The numbers that follow are not calculations or measurements: all are machine-learned estimates of what the specified method would give. Some random noise has been added.

Method: estimated HSE06; property: total complex binding energy (summed formation energies of the neutral constituents minus that of the neutral cluster); structure: a complex of one vacancy and three Se and one Al on adjoining lattice sites in silicon; value: 8.7 eV.
The entry for the Sb-on-Si substitution as a nearest neighbour of the C_i defect in Si (Fd-3m) records the estimated HSE06 pairing energy (isolated neutral defects minus neutral pair, positive if bound) as about 1.5 eV.
The estimated HSE06 data give the pair dissociation energy (energy needed to split the neutral pair into isolated neutral defects) for a defect pair in SiGe, ordered as zinc blende (the real alloy is random) with Sb at a site normally held by Ge next to H substituting for Si as 1.4 eV.
In estimated HSE06, the neutral binding energy (referenced to the two isolated neutral defects, positive if pairing is favoured) associated with the nearest-neighbour pair of S at a site normally held by Si and a vacancy on the Ge sublattice in SiGe, ordered as zinc blende (the real alloy is random) is 2.6 eV.
Estimated HSE06 predicts the association energy (energy released on pairing, with all species neutral) for Y on the Si sublattice immediately neighbouring the vanadium interstitial in SiGe to be 2.0 eV.
At the estimated HSE06 level, the complex binding energy (sum of the two neutral formation energies minus that of the neutral pair) for the Sc_i defect and an interstitial O atom side by side in SiGe, ordered as zinc blende (the real alloy is random) is 1.4 eV.
For the nearest-neighbour configuration of a single Fe atom replacing Si and Mg substituting for Si in SiGe, ordered as zinc blende (the real alloy is random) (remark: all defects neutral), we find the estimated HSE06 defect-defect binding energy to be about 0.85 eV.
For the vacancy-centred As2BiV cluster in Ge, the vacancy-dopant cluster binding energy (amount by which the neutral cluster lies below all its isolated neutral parts) at the estimated HSE06 level of theory is 4.9 eV.
The predicted defect-defect binding energy for SiGe, ordered as zinc blende (the real alloy is random) containing the In_Si substitutional defect and Ru substituting for Si as nearest neighbours (remark: all defects neutral), using estimated HSE06, is 0.5 eV.
Evaluating the neutral-pair binding energy (positive when the pair is more stable than its separate neutral parts) for the 1NN complex of the Li interstitial with Mo substituting for Si in Si (Fd-3m) with estimated HSE06 gives 1.40 eV.
The estimated HSE06 result for the defect binding energy (pair and separate parts all uncharged, positive means bound) of a pair of adjacent defects in SiGe comprising a single C atom replacing Ge and one In atom in place of a host Si atom is 0.7 eV.
The estimated HSE06 binding energy (neutral pair relative to its separate neutral parts, positive if bound) for a complex of a single Nb interstitial and one La atom in place of a host Si atom at nearest-neighbour separation in SiGe is about 2.29 eV.
Evaluating the interstitial-to-cluster binding energy for a dopant-vacancy complex of composition N3V in Si with interstitial W attached (remark: all defects neutral) with estimated HSE06 gives 0.1 eV.
Within estimated HSE06, the binding energy for a pair of adjacent defects in silicon comprising the Mn interstitial and Mg substituting for Si (remark: all defects neutral) comes to 1.95 eV.
For the interstitial trapping energy (energy before capture minus energy after, neutral charge states throughout) of silicon containing a single Fe interstitial attached to the dopant-decorated vacancy C4V, estimated HSE06 yields about 1.38 eV.
For the pair binding energy (neutral charge states, negative if unbound) of Mn occupying one Si site directly beside a single Mn interstitial in SiGe, ordered as zinc blende (the real alloy is random), estimated HSE06 yields 2.76 eV.
Evaluating the interstitial-to-cluster binding energy for Pt at an interstitial site bound to a vacancy decorated with two Ga on adjacent substitutional sites in germanium (remark: all defects neutral) with estimated HSE06 gives 4.3 eV.
